Surrogate-model predictions

PdGa(110) on top of Na2Se(110); surrogate r²SCAN+rVV10 (remark: this method failed a lab check: work of separation); work of separation per unit area: 0.99 J/m²
ThN(100) on top of Mo2N(001); surrogate r²SCAN+rVV10; work of separation per unit area: 2.4 J/m²